Surrogate-model predictions (not calculations):

* SiGe (75% Ge)–SiGe (68.75% Ge) heterointerface, (001) orientation, at the in-plane lattice constant of Si0.5Ge0.5: ML-HSE06 + SOC (remark: this method failed a lab check) valence band offset of the first layer with respect to the second layer 0.07 eV
* Ga3AlN4 in I-42m, N on Ga's site: ML-HSE (remark: further charges may be stable) (0/1−) thermodynamic transition level above the valence band edge 2.41 eV
* film of tetragonal InGaP2(100) [zincblende (110)] on orthorhombic SrHfO3(010): ML-r²SCAN+rVV10 with HSE06 band edges valence band offset of the film with respect to the substrate 2.63 eV
* La4ON (110) in #129: ML-r²SCAN surface energy σ 0.75 J/m²
* amorphous SiO2/HfO2 gate stack with 75% Sn–25% Ti oxide dipole layer: ML-r²SCAN (remark: a learned potential made the glass; this method failed a lab check; the HfO2 is largely crystalline) ΔV_T -0.071 V
* LiMgP in #216: ML-r²SCAN (remark: without LO-TO splitting) highest Γ-point phonon frequency 355 cm-1
* ordered Ga0.75Al0.25P in #215, Si replacing Al: ML-HSE (remark: further charges may be stable) (1+/0) thermodynamic transition level above the valence band edge 2.26 eV
* AgCu3MnTeO6 in P1: ML-r²SCAN+U bulk modulus B 103 GPa
* Ho3Ac(OH)12 in #8: ML-HSE (remark: 4f levels left out) predicted electronic band gap 5.52 eV
* Pd/GaAs(001) stack: ML-r²SCAN interfacial energy γ -1.26 J/m²
* RbBaSbTe4 in #62: ML-HSE predicted electronic band gap 0.88 eV
* KSc6Hf2N9 in #164, temperature: 300: ML-r²SCAN isotope-pure κ_ph at room temperature, averaged over directions (BTE, r2SCAN) 12.7 W m-1 K-1
* tetragonal CuBSe2(101) on top of TiO2(101) (P4_2/mnm): ML-r²SCAN+rVV10 (remark: this method failed a lab check) work of separation (WoS) 0.74 J/m²
* Cu3Au(111) bonded to BeO(11−20): ML-r²SCAN+rVV10 with HSE06 band edges barrier height Φ_Bn 5.30 eV
* MgV2Se4 in #12: ML-r²SCAN+rVV10 E_form -1.10 eV/atom
* Y2CoSi3 in #191: ML-r²SCAN G 81 GPa